Within an ML model of the study of adsorption in HSE06+D4 (starting from r²SCAN+rVV10's structures), an orthorhombic CsCuS3Zr(130) slab [Cmcm] is found to have a HSE06+D4 adsorption energy of hydrogen of 0.70 eV.
RbLuS2 (0001) [R-3m] on a MgAl2O4 (110) [Fd-3m] substrate, coincidence cell 2 was studied in ML-r²SCAN+rVV10 with HSE06 band edges, where its band offset VBM(RbLuS2) − VBM(MgAl2O4) equals 5.26 eV.